Calculated results with some random noise added

crystal & space group & system & method & remark & result \\
\hline
MgO & Fm-3m & complex of a vacant O site and a H_i interstitial & approximate HSE06 & the atom fills the vacancy; at or just beyond a band edge in HSE06 & +1/-1 thermodynamic level (from VBM) 6.68 eV \\
monoclinic ZrO2 & P21/c & nearest-neighbor pair of an extra, interstitial oxygen atom and titanium at a zirconium site & approximate HSE06 & - & +1/0 thermodynamic level (from VBM) 1.13 eV \\
HfO2 & Pca21 & F on the O site next to a Sr atom occupying a Hf site & approximate HSE06 & - & binding energy (positive if they attract) (F_O(-1) + Sr_Hf(-2) → F_O–Sr_Hf(-3)) 0.65 eV \\
silicon & - & Te_Si-V_Si pair & approximate HSE06 & at or just beyond a band edge in HSE06 & CBM-referenced depth of ε(+2/+1) 1.27 eV \\
wurtzite AlN & - & S substituting for N immediately neighbouring the S_N substitutional defect & approximate HSE06 & - & binding energy of the neutral pair 0.37 eV \\
β-Ga2O3 & - & aluminum on the gallium site next to a lithium interstitial & approximate HSE06 & - & energy released by the reaction Al_Ga(0) + Li_i(+1) → Al_Ga–Li_i(+1) 0.1 eV \\
wurtzite GaN & P63mc & B on Ga's site next to Li on Ga's site & approximate HSE06 & the host may rearrange around B_Ga–Li_Ga(+1) & transition level above valence band (+1/0) 0.86 eV \\
zinc-blende CdTe & F-43m & Cl substituting for Te paired with the Te monovacancy at nearest-neighbour distance & approximate HSE06 & the host may rearrange around Cl_Te–v_Te(-1) & binding energy evaluated at the conduction band's bottom 0.41 eV \\
bulk 2H-WSe2 & - & Mo occupying one W site with the Se vacancy as its nearest neighbour & approximate HSE06 & - & pair binding energy for a Fermi level at mid-gap -0.18 eV \\
MoS2 & - & Pd_int with charge 0, bulk 2H & approximate HSE06 & - & migration barrier (within the (0 0 1) plane) 0.56 eV \\
germanium & - & vacancy on the Ge sublattice next to substitutional Sn on the Ge site & approximate HSE06 & - & position of the -1/-2 level above the VBM 0.66 eV \\
cubic Sc2O3 & Ia-3 & complex of aluminum substituting for scandium and a N_O substitution & approximate HSE06 & Al_Sc–N_O(+5) can rearrange into a lower defect; the host may rearrange around Al_Sc–N_O(+5) & +5/+4 charge-state transition energy above the VBM 0.05 eV \\